Estimated by a model fitted to DFT

ML-r2SCAN+rVV10 gives P4/nmm BiOI(001) on P4mm PbTiO3(100) an ideal work of separation of 0.47 J/m2. ML-r2SCAN+rVV10 predicts that MnPt (110)/Bi2O3 (010) (remark: this method failed a lab check: work of separation) has an ideal work of separation of 1.26 J/m2. ML-r2SCAN+rVV10 gives TiAl-terminated antiperovskite-structured Ti3AlC (111) with a RuAl (110) overlayer (remark: this method has passed no lab check, and failed one on pairs that react) an ideal work of separation of 4.83 J/m2. ML-r2SCAN+rVV10 gives FeNi3 (110)/Y2BiO2 (101) an ideal work of separation of 1.74 J/m2.